# Neural-network predictions for possibly hypothetical materials (not calculations)

Compound, Symmetry, System, Functional, Remark, Result
BiYZr(001), I4/mmm, -, ML-r2SCAN+rVV10, -, work function 2.66 eV
GaAs0.8125P0.1875/Al0.125Ga0.875As on InP(001), -, -, ML-HSE06 with spin–orbit coupling, this method failed a lab check, hole barrier from the first layer into the second 0.05 eV
Ga2O6Sr3, R3c, -, ML-r2SCAN+U, -, formation energy -2.71 eV/atom
amorphous Si0.88Sr0.12O1.231N0.433, -, -, ML-HSE06, a learned potential made the glass, estimated gap with tail states 4.49 eV
rhombohedral cadmium chloride (0001)/cubic lithium bromide (100) junction, -, -, ML-r2SCAN+rVV10, this method failed a lab check, work of separation 0.18 J/m²
Mn6Fe2Mo3O18, P1, -, ML-r2SCAN+U, -, formation energy -1.95 eV/atom
film of indium (101) on bixbyite-structured yttrium oxide (110), -, -, ML-r2SCAN+rVV10 with HSE06 band edges, -, electron barrier 1.92 eV
Mn8Ta3Zn, P3m1, -, ML-r²SCAN, -, estimated band gap 0.00 eV
amorphous Si0.7B0.3O0.553N0.865, -, -, ML-r2SCAN+rVV10, a learned potential made the glass, density 2.58 g/cm³
Zr9VO20, P1, "(010) surface, from the bulk band edges", ML-HSE06, -, ionization energy 7.04 eV
amorphous 39.4Al2O3-48.5SiO2-8.3Bi2O3-3.8Ta2O5 (mol%), -, -, ML-r2SCAN+rVV10, a learned potential made the glass, formation energy -2.92 eV/atom
AgCaCdCl8Rb3, Pnma, -, ML-r2SCAN+rVV10, -, mean electron effective mass 0.51 m_e
Ti2RhPd5, Ibam, (100) surface, an ML model of the study of adsorption in HSE06 (starting from r2SCAN's structures), -, adsorption energy of CO by HSE06 -1.78 eV
yttrium in rhodium at 600 K, -, -, ML-r²SCAN, -, free energy of segregation to grain boundaries -1.20 eV
MnNi2Zn2, Imma, -, ML-r²SCAN, -, plasma frequency 5.20 eV
Ru2B3 on Ge(001), -, -, ML-r2SCAN with HSE06 band edges, this method failed a lab check, electron barrier 0.56 eV
Nb2O6Sn, Pnma, -, "ML-r2SCAN, quasi-harmonic to first order", -, mean linear thermal expansion at 300 K by r2SCAN 7.1 10⁻⁶/K
H4Na2O2Pu, C2/m, -, ML-r²SCAN, -, hole mass 14.9 m_e
Br2CeO, P21/m, -, ML-r²SCAN, -, electronic permittivity by r2SCAN 5.90
CaLaPt4RhSb3, P-4m2, -, ML-r²SCAN, -, plasma frequency 3.54 eV
Ac4In9Ga3, P21/m, (10-1) surface, ML-r²SCAN, -, work function 3.57 eV
Os(0001) on CaF2(111) (fluorite structure), -, -, ML-r2SCAN+rVV10, this method failed a lab check, work of separation 0.53 J/m²
Co2GaSc6(112), Immm, -, ML-r²SCAN, -, surface energy 1.46 J/m2
O15Sr5Ta4, P-3m1, -, ML-r²SCAN, -, estimated band gap 3.59 eV